Surrogate-model predictions

Within surrogate r2SCAN+rVV10, Pnma PtGe(001) on Fm-3m RbF(100) (remark: this method failed a lab check: work of separation) is found to have a work of separation of 0.4 J/m².
Within surrogate r2SCAN+rVV10, a monoclinic LiTa₃O₈(110)/orthorhombic CaPtO₃(110) junction is found to have a work of separation of 1.7 J/m².
Within surrogate r2SCAN+rVV10, an orthorhombic ZrGe₂(001)/orthorhombic ZrSi₂(001) junction is found to have a work of separation of 3.2 J/m².
Within surrogate r2SCAN+rVV10, an orthorhombic RuB₂(001)/orthorhombic IrSi(010) junction is found to have a work of separation of 3.6 J/m².